Surrogate-model predictions for known or invented materials (not first-principles results):

ML-r²SCAN gives the (3-1-21) surface of TaTi6Mn2Os7Pt (R-3) a surface energy σ of 3.10 J/m². ML-r²SCAN gives amorphous Co–Ta–Si alloy (76 at.% Co, 10 at.% Ta and 14 at.% Si) (remark: a learned potential made the glass; the modulus is about 15% above a fully relaxed glass's) an E-modulus of 173 GPa. ML-r2SCAN+rVV10 with HSE06 band edges predicts that a film of tetragonal AlGaAs$_2$(001) [zincblende (100)] on tetragonal AgInS$_2$(110) has a barrier height for holes going from AlGaAs$_2$ to AgInS$_2$ of 0.70 eV. ML-r²SCAN gives La1 O6 Sc2 Y1 (R3c, no. 161) an elastic shear modulus of 75 GPa. ML-r²SCAN gives Ca1 Sr1 Y10 Zn12 (Pccm, no. 49) a resistivity ρ at 300 K of 53 μΩ-cm. ML-r2SCAN+U predicts that Nb5V10Fe3O36 (P1) has an elastic shear modulus of 54 GPa. ML-r2SCAN+rVV10 predicts that Bi2 Se1 Te1 (R$\bar{3}$m, no. 166) has an elastic shear modulus of 12.6 GPa. ML-HSE predicts that the (001) Ca1 Hg2 O2 surface (C2/c, no. 15) (from the bulk band edges) has an IP of 5.78 eV.